These calculated values have been blurred a little, so none is exact

formula & system & method & activation energy for migration (in all three dimensions) [eV] \\
\hline
Ni & substitutional Cu on the Ni sublattice diffusing with a Ni vacancy, fcc & approximate r2SCAN & 0.9 \\